These calculated values have been blurred a little, so none is exact

Task: estimate the approximate HSE06 result for the nearest-neighbour pair of a single Ta atom replacing Hf and La at a site normally held by Hf in monoclinic HfO2 (remark: the host may rearrange around La_Hf–Ta_Hf(+2); the host may rearrange around La_Hf(+1)).
Answer: binding energy (positive if they attract) (La_Hf(+1) + Ta_Hf(+1) → La_Hf–Ta_Hf(+2)) 0.09 eV